Q: What does ML-HSE06 hybrid DFT give for a (110) slab of In₂Te₂Se [I4₁md, no. 109] (from the bulk band edges)?
A: The ionization potential is 5.81 eV.

Task: estimate the ML-HSE06 hybrid DFT result for a (010) slab of NiSr₂F₆ [P1̄, no. 2] (from the bulk band edges).
Answer: ionization potential 7.83 eV

Q: What does ML-r2SCAN meta-GGA give for a (001) slab of Li₂CaAt₄ [C2/m, no. 12] (from the bulk band edges)?
A: The ionization potential is 6.23 eV.

Q: What does ML-r2SCAN+U give for a (010) slab of FeO(OH) [Cc, no. 9] (from the bulk band edges)?
A: The ionization potential is 6.23 eV.